Neural-network predictions for real and hypothetical materials (not simulated directly).

crystal	space group	system	method	activation energy for migration [eV]
CuSi23O48	P1, triclinic	migration of the Si vacancy, ion charge: 2, path: the easiest	ML-HSE06 on a learned potential's paths	2.05
GeB	Cmcm, orthorhombic	migration of the B vacancy, path: the easiest	ML-r2SCAN on a learned potential's paths	1.68
BaRh2P2	I4/mmm, tetragonal	P interstitial migration, path: the easiest	ML-r2SCAN on a learned potential's paths	0.82
ordered SrTi0.5Zr0.5O3	P21/c, monoclinic	migration of the Sr vacancy, ion charge: 2, path: the easiest	ML-r2SCAN on a learned potential's paths	3.43
PbCuO3	P21/c	Pb migration by the vacancy mechanism, charge: 2, path: the easiest	ML-HSE06 on a learned potential's paths	1.56
RaSnSi3O9	P-6c2	Ra migration by the vacancy mechanism, charge: 2, path: the easiest	ML-r2SCAN on a learned potential's paths	1.74
magnesium silicon phosphide	I-42d, tetragonal	Mg interstitial migration, ion charge: 2, path: the easiest	ML-HSE06 on a learned potential's paths	0.32
Ag2ZnGeS4	Pmn21	Ag migration by the vacancy mechanism, charge: 1, path: the easiest	ML-r2SCAN on a learned potential's paths	0.58
Zn4SiN4	Cmc21	Si migration by the vacancy mechanism, charge: 3, path: the easiest	ML-r2SCAN on a learned potential's paths	2.77
Ca5Sn2As6	Pbam	Ca migration by the vacancy mechanism, charge: 2, path: the easiest	ML-r2SCAN+rVV10 on a learned potential's paths	0.58
La2Si2O7	P21/m	La migration by the vacancy mechanism, charge: 3, path: the easiest	ML-HSE06 on a learned potential's paths	2.44
CaZn2SeO6	C2/c, monoclinic	migration of the Ca vacancy, ion charge: 2, path: the easiest	ML-HSE06 on a learned potential's paths	1.44
Y2Ge2O7	Fd-3m	O migration by the vacancy mechanism, charge: -2, path: the easiest	ML-HSE06 on a learned potential's paths	0.76
La10Hf3Th3Zr2Ir2O35	Cmcm, orthorhombic	migration of the Hf vacancy, ion charge: 2, path: the easiest	ML-HSE06 on a learned potential's paths	3.13
CsGa5Te8	I-4m2, tetragonal	Ga interstitial migration, ion charge: 1, path: the easiest	ML-HSE06 on a learned potential's paths	0.71
Sr2Zn3	Immm, orthorhombic	migration of the Zn vacancy, path: the easiest	ML-r2SCAN on a learned potential's paths	0.69